* monoclinic Ag₂CdSiTe₂Se₂ [No. 5], nitrogen dopant on a tellurium site (N_Te): ML-hybrid DFT (HSE06) (remark: further charges may be stable) (0/-1) thermodynamic transition level above the valence band edge 0.05 eV
* monoclinic NbS₃ (niobium trisulfide) [No. 14], nitrogen dopant on a sulfur site (N_S): ML-DD-RSH-CAM (remark: further charges may be stable) (0/-1) thermodynamic transition level above the valence band edge 0.98 eV